Approximate values from a learned model

crystal & space group & functional & estimated bandgap energy [eV] \\
\hline
Bi$_4$Be$_3$Zr$_2$O$_{15}$ & Pn$\bar{3}$, #201 & ML-HSE06 & 0.2 \\